# ML estimates for known or invented materials

We ran ML-DFT-r2SCAN on amorphous Bi16Te84 (remark: a learned potential made the glass) and found that its ε(0) is 40.7.
When non-crystalline Si₃Se₇₁S₂₆ (at.%) is calculated with ML-DFT-r2SCAN (remark: a learned potential made the glass), the ε(0) is 6.70.